Estimated by a model fitted to DFT

The O-N pair (O_{Si}–N_{i}) in zinc-blende Si0.5Ge0.5 (#216) (ordered alloy phase) was studied in ML-estimated HSE06 hybrid DFT, where its Eb ((O_{Si}–N_{i})⁺¹ formed from O_{Si}⁺¹ + N_{i}⁰, > 0 is attractive) equals 1.82 eV.
Within ML-HSE06 hybrid DFT, Hf on Ga's site next to K on Ga's site in β-Ga2O3 (C2/m) (remark: shallow levels aren't counted) is found to have a (0/−1) defect level above the top of the valence band of 1.22 eV.
The H-Na pair (H_{i}–Na_{i}) in 2H-molybdenum(IV) sulfide (#194) was studied in ML-predicted HSE06 hybrid DFT, where its Eb (Fermi level at the valence band maximum, > 0 is attractive) equals -0.32 eV.
Within ML-estimated HSE06 hybrid DFT, the Be-Fe pair (Be_{C}–Fe_{i}) in 4H-carborundum (remark: shallow levels aren't counted) is found to have a (+1/0) defect level above the top of the valence band of 0.91 eV.
Se_{i} migration in hexagonal lanthanum(III) oxide (-2 charge state) was studied in surrogate r2SCAN meta-GGA, where its migration barrier equals 0.97 eV.
Within estimated r2SCAN meta-GGA, Pd_{i} migration in zinc-blende indium(III) phosphide (+2 charge state) is found to have a migration barrier of 0.82 eV.
Within ML-predicted HSE06 hybrid DFT, Nb on Hf's site next to interstitial Co in monoclinic HfO2 (P21/c) is found to have an Eb ((Nb_{Hf}–Co_{i})⁺³ formed from Nb_{Hf}⁺¹ + Co_{i}⁺², > 0 is attractive) of -0.43 eV.
Within estimated HSE06 hybrid DFT, the Ca-In pair (Ca_{Y}–In_{Y}) in cubic yttrium(III) oxide is found to have an Eb (neutral pair from neutral constituents, > 0 is attractive) of 0.27 eV.
The Li-vacancy pair (Li_{Sr}–Va_{Ti}) in antiferrodistortive strontium titanium oxide was studied in estimated HSE06 hybrid DFT (remark: shallow levels aren't counted), where its (0/−1) defect level above the top of the valence band equals 0.56 eV.
Within surrogate HSE06 hybrid DFT, the Pt-Si pair (Pt_{Ge}–Si_{Ge}) in germanium-I is found to have an Eb ((Pt_{Ge}–Si_{Ge})⁰ formed from Pt_{Ge}⁰ + Si_{Ge}⁰, > 0 is attractive) of 0.05 eV.
The Br-Sn pair (Br_{O}–Sn_{Ge}) in hexagonal germanium oxide was studied in estimated HSE06 hybrid DFT (remark: shallow levels aren't counted), where its (+1/0) defect level above the top of the valence band equals 4.66 eV.
Ti_{i} migration in rock-salt magnesia (neutral) was studied in ML-estimated r2SCAN meta-GGA, where its migration barrier equals 0.72 eV.